Machine-learning estimates, not calculations

compound  system  functional  result
3C-SiC  0 state of substitutional Ca on the C sublattice diffusing with a C vacancy  ML-estimated HSE06  hopping barrier for long-range diffusion 5.73 eV
Al2O3  Te interstitial carrying total charge +2, θ-phase  ML-estimated r2SCAN  kinetic barrier to long-range diffusion 0.93 eV
monoclinic ZrO2  Ge(i) with charge +2  estimated HSE06  migration barrier 2.88 eV
Ga2O3  Mn_Ga–V_Ga complex in the +1 charge state, β-phase  estimated r2SCAN  activation energy for migration 2.59 eV